La-Mg-Pd compound LaMg3Pd (P21/m), (10-1) surface plane / an ML model of the study of adsorption in HSE06+D4 (starting from r²SCAN's structures) / adsorption energy of O by HSE06+D4: -2.74 eV
manganese copper germanide MnCuGe (P63/mmc), (11-24) surface plane / ML-RPBE / adsorption energy of O by RPBE: -0.03 eV